Surrogate-model predictions

## tetragonal Ta₂Ni(211)/cubic Ag(110) junction
ML-r2SCAN+rVV10 results
work per unit area to separate the interface into two free surfaces: 2.93 J/m2

## P63/mmc PtSn(10-10) on R-3m PdCoO2(01-12)
ML-r2SCAN+rVV10 results
work per unit area to separate the interface into two free surfaces: 1.44 J/m2

## cubic FeNi₃(110)/hexagonal MgB₂(10-10) junction
ML-r2SCAN+rVV10 results
work per unit area to separate the interface into two free surfaces: 5.87 J/m2

## tetragonal Nb₅Ge₃(101)/cubic LaZn(110) junction
ML-r2SCAN+rVV10 results
work per unit area to separate the interface into two free surfaces: 2.83 J/m2

## cubic HfW₂(110)/orthorhombic GeSe(001) junction
ML-r2SCAN+rVV10 results
remark: this method failed a lab check: work of separation
work per unit area to separate the interface into two free surfaces: 3.41 J/m2

## Cd(0001) on a Ti-terminated 312 MAX-structured Ti₃SiC₂(0001) substrate
ML-r2SCAN+rVV10 results
remark: this method has passed no lab check, and failed one on pairs that react
reversible work per unit area to separate the interface into two free surfaces: 3.06 J/m2

## orthorhombic CuSe₂(001)/orthorhombic BaZnOS(110) junction
ML-r2SCAN+rVV10 results
remark: this method failed a lab check: work of separation
work per unit area to separate the interface into two free surfaces: 0.74 J/m2

## cubic Co(111)/tetragonal ZrSiSe(001) junction
ML-r2SCAN+rVV10 results
work per unit area to separate the interface into two free surfaces: 1.44 J/m2

## tetragonal Cr₅B₃(112)/tetragonal Pa(101) junction
ML-r2SCAN+rVV10 results
work per unit area to separate the interface into two free surfaces: 4.78 J/m2

## tetragonal MnPt(001)/tetragonal IrO₂(110) junction
ML-r2SCAN+rVV10 results
work per unit area to separate the interface into two free surfaces: 3.87 J/m2

## cubic Ag(110)/hexagonal AuSn(0001) junction
ML-r2SCAN+rVV10 results
work per unit area to separate the interface into two free surfaces: 2.16 J/m2

## cubic ZrN(100)/tetragonal IrO₂(100) junction
ML-r2SCAN+rVV10 results
work per unit area to separate the interface into two free surfaces: 3.95 J/m2

## tetragonal Ta₂Si(112)/hexagonal Hf(0001) junction
ML-r2SCAN+rVV10 results
work per unit area to separate the interface into two free surfaces: 4.31 J/m2

## orthorhombic TiGe₂(111)/cubic FeRh(110) junction
ML-r2SCAN+rVV10 results
work per unit area to separate the interface into two free surfaces: 2.8 J/m2

## cubic LaPb₃(110)/orthorhombic Cs₂P₃(001) junction
ML-r2SCAN+rVV10 results
remark: this method failed a lab check: work of separation
work per unit area to separate the interface into two free surfaces: 0.3 J/m2

## P4/mmm MnPt(110) on I4/mmm La2O2Te(103)
ML-r2SCAN+rVV10 results
remark: this method failed a lab check: work of separation
work per unit area to separate the interface into two free surfaces: 1.4 J/m2

## Fm-3m ZrB12(111) on Fm-3m Li3Sb(111)
ML-r2SCAN+rVV10 results
remark: this method failed a lab check: work of separation
work per unit area to separate the interface into two free surfaces: 1.94 J/m2

## tetragonal BaHBr(001)/cubic PbSe(100) junction
ML-r2SCAN+rVV10 results
work per unit area to separate the interface into two free surfaces: 0.41 J/m2

## Fd-3m Bi2Ru2O7(100) on Im-3m W(100)
ML-r2SCAN+rVV10 results
work per unit area to separate the interface into two free surfaces: 4.54 J/m2

## hexagonal Sc₅Si₃(10-10)/orthorhombic Sb₂S₃(100) junction
ML-r2SCAN+rVV10 results
remark: this method failed a lab check: work of separation
work per unit area to separate the interface into two free surfaces: 2.72 J/m2

## hexagonal ThNi₂(10-10)/cubic ScRh₃(100) junction
ML-r2SCAN+rVV10 results
work per unit area to separate the interface into two free surfaces: 5.11 J/m2

## CoAl(110) on a molybdenum disilicide-structured MoSi₂(001) substrate
ML-r2SCAN+rVV10 results
remark: this method has passed no lab check, and failed one on pairs that react
reversible work per unit area to separate the interface into two free surfaces: 3.83 J/m2

## trigonal Ta₂N(0001)/hexagonal CoSn(20-21) junction
ML-r2SCAN+rVV10 results
work per unit area to separate the interface into two free surfaces: 4.21 J/m2

## cubic GaAs(100)/tetragonal ZnIn₂Se₄(100) junction
ML-r2SCAN+rVV10 results
work per unit area to separate the interface into two free surfaces: 2.66 J/m2